According to ML-r²SCAN+rVV10, RbAg2SbS4 (space group P3221) has a bulk modulus of 33.5 GPa.
At the ML-r²SCAN+U level, Li12Mn5Cu8Pt5O30 (space group C2/c) shows a bulk modulus of 133 GPa.
At the ML-DFT-r2SCAN level, Mg2Hf3Zn2 (space group I4/mmm) shows a bulk modulus of 77 GPa.
According to ML-r²SCAN+rVV10, CrSi2-type HfSn2 has a bulk modulus of 105 GPa.
At the ML-DFT-r2SCAN level, V6Bi4Se3S9 (space group P63/mcm) shows a bulk modulus of 49.9 GPa.
According to ML-DFT-r2SCAN, Al2InSnS6 (space group Cmmm) has a bulk modulus of 58 GPa.
At the ML-DFT-r2SCAN level, PdB2Se5 (space group P21/c) shows a bulk modulus of 31.0 GPa.
According to ML-DFT-r2SCAN, CRh2Zn (space group Fm-3m) has a bulk modulus of 244 GPa.